Estimated by a model fitted to DFT

orthorhombic Zr₂Se(010) grown on fcc Cu(111) / ML-predicted r2SCAN+rVV10 / work of interfacial separation: 2.72 J/m^2
hexagonal TaB₂(101̄1) grown on orthorhombic RuB₂(001) / ML-predicted r2SCAN+rVV10 / work of interfacial separation: 3.23 J/m^2
hcp Er(0001) grown on tetragonal Y₂BiO₂(103) / ML-predicted r2SCAN+rVV10 / work of interfacial separation: 2.06 J/m^2
CuPd(110)/Co2Si-type Ni₂Si(210) / ML-predicted r2SCAN+rVV10 (remark: this method has passed no lab check, and failed one on pairs that react) / work of separation (WoS): 3.8 J/m^2
I-42d AgGaSe2(101) on P42/mnm NiF2(110) / ML-predicted r2SCAN+rVV10 / work of interfacial separation: 0.64 J/m^2
Pnma TiB(001) on P63/mmc NbSe2(0001) / ML-predicted r2SCAN+rVV10 / work of interfacial separation: 2.29 J/m^2
rock-salt HoS(100) grown on monoclinic CoGe(110) / ML-predicted r2SCAN+rVV10 / work of interfacial separation: 1.88 J/m^2
Im-3m Cr(100) on Cmcm ZrGe2(021) / ML-predicted r2SCAN+rVV10 / work of interfacial separation: 2.56 J/m^2